Surrogate-model predictions

* cubic PtAl (100) deposited on β-W (100): estimated r2SCAN+rVV10 work of separation 4.79 J/m²
* orthorhombic ScGe (010) deposited on cubic BN (110): estimated r2SCAN+rVV10 (remark: this method failed a lab check: work of separation) work of separation 1.85 J/m²
* trigonal Co2AlSi2 (0001) deposited on antifluorite K2Te (111): estimated r2SCAN+rVV10 (remark: this method failed a lab check: work of separation) work of separation 0.46 J/m²
* pyrochlore Bi2Ir2O7 (100) deposited on monoclinic TiS3 (001): estimated r2SCAN+rVV10 (remark: this method failed a lab check: work of separation) work of separation 0.63 J/m²